Estimates from a network trained on simulations (not simulated directly):

Compound; Symmetry; Case; Functional; Remark; Result
HfS₂(0001) on Sr₂Ta₂O₇(010); -; -; ML-r²SCAN+rVV10 with HSE06 band edges; -; valence band offset ΔEv (positive if lower in Sr₂Ta₂O₇) 0.42 eV
amorphous SiO₂/HfO₂ interface modified by an oxide layer of 75 at.% Al and 25 at.% B on a cation basis; -; -; ML-r2SCAN meta-GGA; "a learned potential made the glass; this method failed a lab check; the HfO2 is largely crystalline"; Vth shift 0.136 V
LiCs₂SbBr₆; Fm3̄m; -; ML-r²SCAN+rVV10; -; effective mass of electrons 0.49 m_0
CdS/In0.1875Al0.25Ga0.5625As0.25Sb0.75 on InP(001); -; -; ML-HSE06 with spin–orbit coupling; this method failed a lab check; valence band offset ΔEv (positive if lower in In₀.₁₈₇₅Al₀.₂₅Ga₀.₅₆₂₅As₀.₂₅Sb₀.₇₅) -1.97 eV
IrSn2 on Si(110), with segregated Pd; -; -; ML-r²SCAN with HSE06 band edges; this method failed a lab check; Schottky barrier height for electrons 0.69 eV
Zn₇Nd₂P₂₀; Pnnm; -; an ML model of a calculation of effective masses (r²SCAN on HSE06's structure, without spin-orbit coupling); -; average hole effective mass 0.66 m_0
RuTa₃; Pm3̄n; (100) face; ML-DFT (PBEsol); -; electron work function 4.24 eV
ordered In₀.₂Al₀.₈Sb; Imm2; Mg atom occupying an In lattice site, in the growth that favours it most; ML-r²SCAN+rVV10 with HSE06 band edges; further charges may be stable; E_form (EF at midgap) 0.00 eV
Al₂Ir₃Y; Cmmm; (010) face; ML-r2SCAN meta-GGA; -; surface energy per unit area 1.99 J/m2
Mn₃Rh₅; Pbam; (101) face; ML-r2SCAN meta-GGA; -; electron work function 4.37 eV
Sc₂Y₄La; P1; -; ML-r2SCAN meta-GGA; -; shear modulus 22.3 GPa
amorphous W54Hf27Bi19 oxide; -; -; ML-r²SCAN+rVV10; a learned potential made the glass; Young's modulus E 49.0 GPa
NiAg7Ir7Pt17; R-3m; -; ML-r2SCAN meta-GGA; -; formation energy -0.02 eV per atom
Mg; I-43m; dilute Mn solute; ML-r2SCAN meta-GGA; -; dissolution energy from the elemental solute 0.34 eV
1L MoTe₂ on a Ti₂CCl₂ electrode; -; -; ML-r²SCAN+rVV10 with HSE06 band edges; this method failed a lab check; Schottky barrier height for electrons 0.96 eV
HfTi3Sn4O12; I4mm; -; ML-HSE06 hybrid DFT; -; estimated energy gap 2.54 eV
TiRh₃ on Ge(100); -; -; ML-r2SCAN meta-GGA; -; specific interfacial energy 0.19 J/m2
ReB₂(112̄0) covered by Ag(111); -; -; ML-r²SCAN+rVV10; this method failed a lab check; interfacial work of separation 2.82 J/m2
amorphous Zr26Sb5Te53Si16; -; -; ML-r²SCAN with HSE06's shift; "a learned potential made the glass; this method failed a lab check"; estimated optical band gap (Tauc) 1.22 eV
a-Co₁₁Fe₅₄P₃₅; -; -; ML-r2SCAN meta-GGA; a learned potential made the glass; formation energy -0.19 eV per atom
melt-quenched amorphous Bi₀.₃₇La₀.₃₅Hf₀.₂₅Sr₀.₀₃O₁.₆₁; -; -; ML-r²SCAN+rVV10; a learned potential made the glass; formation energy -2.87 eV per atom
Zn₂GeS₄; I4̄; -; ML-r²SCAN+rVV10; -; shear modulus 31.1 GPa
Ta(110) on Li₃As(101̄0), fit 3; -; -; ML-r²SCAN+rVV10 with HSE06 band edges; this method failed a lab check; Schottky barrier height for electrons -0.28 eV
melt-quenched amorphous Al₀.₅₅Bi₀.₃₉P₀.₀₆O₁.₅₆; -; -; ML-r2SCAN meta-GGA; a learned potential made the glass; εs 14.4
ZnMg₂Sr₃C₆O₁₈; C2; -; ML-r2SCAN meta-GGA; -; static k value 8.8
InCaBaN; Cmcm; -; ML-r²SCAN+rVV10; -; ωp 2.31 eV
Ga₂CaTe₄; Pccn; Ca monovacancy, in the growth that favours it most; ML-r²SCAN+rVV10 with HSE06 band edges; further charges may be stable; E_form (EF at midgap) 0.79 eV
HfCa₂O₄; Pbam; O monovacancy; ML-DD-RSH-CAM; further charges may be stable; (+/0) charge transition level above the VBM 5.17 eV
Al₂Te₃; R3̄c; -; ML-r²SCAN+rVV10; -; isotropic average of the lattice thermal conductivity tensor at 300 K without isotopic disorder (phonon Boltzmann equation, r2SCAN meta-GGA) 3.6 W/(m K)
P63/mmc GaSe(0001) on C2/m Ga2O3(100); -; -; ML-r²SCAN+rVV10 with HSE06 band edges; -; valence band offset ΔEv (positive if lower in Ga₂O₃) 2.50 eV
AgCuHgSiS4; I-4; neutral S vacancy, S-rich; ML-r2SCAN meta-GGA; -; defect formation enthalpy ΔHf 1.91 eV
AgNi₁₈Zn₅Ti₄; P3̄; -; ML-r2SCAN meta-GGA; -; formation energy -0.27 eV per atom